| Formula | Method | Remark | Estimated Eg (Tauc) [eV] |
|---|---|---|---|
| a-Sn–Hf–Zn–O (18.6 at.% Sn, 11.2 at.% Hf, 5.3 at.% Zn and 64.9 at.% O) | ML-r2SCAN with HSE06's shift | a learned potential made the glass; this method failed a lab check | 3.2 |